Estimates, from a fitted model

# ML-estimated bulk modulus [gigapascals]; ML-estimated enthalpy of formation ΔH_f [eV atom⁻¹]; ML-estimated Debye characteristic temperature [K]; ML-estimated thermal conductivity [W/(m K)]
Mn2Sb6Mo3O17 61 -1.72 300 2.15
Cs0.8K3.2PbBr6 (R-3c) 12.0 -1.69 130 0.345
RbSiSeN 28.8 -1.08 200 1.85
FeReNi2O6 194 -1.51 440 4.48
Zn0.7Fe0.3Se 57 -0.70 250 3.13
SiPb 54 0.25 200 11.4
TaTiInN 182 -0.92 350 15.8
Au0.55Pd0.45Te2 50 -0.16 180 1.45
BaTc2 83 0.26 180 9.4
YSn12Ru4 101 -0.27 270 3.55
TeGeO4 40.0 -1.50 300 2.67
CrFeMn 149 -0.05 440 6.9
Ca0.95Cs0.05 15.9 -0.02 210 74
Rb2MnRhF7 59 -2.67 310 1.40
NaFe3.96Mn0.04Sb12 89 -0.12 290 1.71
Co0.94F0.06 172 -0.10 420 55